Machine-learning estimates, not calculations

* α-Al2O3 [R-3c], Sn on the Al site next to an extra, interstitial Co atom: estimated HSE06 complex binding energy, Sn_Al(-1) + Co_i(+1) → Sn_Al–Co_i(0) 1.17 eV
* monoclinic Ga2O3, substitutional S on the O sublattice paired with a N atom at an interstitial site: estimated HSE06 binding energy, neutral complex from neutral partners -0.12 eV